Within ML-r²SCAN, LaPt6Sn5 [Cmmm] is found to have an imaginary part of the interband dielectric function at 0.5 eV of 75.